Machine-learning estimates, not calculations

| Formula | Symmetry | Case | Functional | Remark | Result |
|---|---|---|---|---|---|
| diamond cubic Si | Fd-3m | Al on Si's site next to interstitial Mn | surrogate HSE06 hybrid DFT | shallow levels aren't counted | (+/0) thermodynamic transition level above the valence band edge 0.88 eV |
| 4H-SiC | P63mc | Ta on C's site next to interstitial Ni | estimated HSE06 hybrid DFT | shallow levels aren't counted | (2+/+) thermodynamic transition level above the valence band edge 0.64 eV |
| wurtzite GaN | - | copper–lithium complex (Cu_Ga–Li_i) | ML-estimated HSE06 hybrid DFT | shallow levels aren't counted | (0/-) thermodynamic transition level above the valence band edge 1.06 eV |
| monoclinic HfO2 | - | manganese–tellurium complex (Mn_Hf–Te_O) | ML-predicted HSE06 hybrid DFT | shallow levels aren't counted | (+/-) thermodynamic transition level above the valence band edge 2.42 eV |
| tetragonal O3SrTi | I4/mcm, #140 | molybdenum–hydrogen complex (Mo_Sr–H_i) | ML-HSE06 hybrid DFT | shallow levels aren't counted | (2+/+) thermodynamic transition level above the valence band edge 2.98 eV |
| w-AlN | - | oxygen–oxygen complex (O_N–O_N) | ML-HSE06 hybrid DFT | shallow levels aren't counted | (0/2-) thermodynamic transition level above the valence band edge 5.57 eV |
| monoclinic O2Zr | - | gallium–tungsten complex (Ga_Zr–W_Zr) | estimated HSE06 hybrid DFT | shallow levels aren't counted | (3+/2+) thermodynamic transition level above the valence band edge 0.17 eV |
| low quartz (O2Si) | - | copper–lithium complex (Cu_i–Li_i) | ML-predicted HSE06 hybrid DFT | shallow levels aren't counted | (3+/2+) thermodynamic transition level above the valence band edge 0.89 eV |
| 2H-MoS2 | P63/mmc, #194 | iron–antimony complex (Fe_Mo–Sb_Mo) | surrogate HSE06 hybrid DFT | shallow levels aren't counted | (0/-) thermodynamic transition level above the valence band edge 0.05 eV |
| rutile GeO2 | - | beryllium–beryllium complex (Be_Ge–Be_Ge) | ML-predicted HSE06 hybrid DFT | shallow levels aren't counted | (+/0) thermodynamic transition level above the valence band edge 0.06 eV |
| C | Fd-3m, #227 | magnesium–nitrogen complex (Mg_C–N_i) | surrogate HSE06 hybrid DFT | shallow levels aren't counted | (2+/+) thermodynamic transition level above the valence band edge 0.49 eV |
| zinc-blende GaAs | F-43m | Cu on Ga's site next to Na on Ga's site | ML-HSE06 hybrid DFT | shallow levels aren't counted | (3-/4-) thermodynamic transition level above the valence band edge 1.28 eV |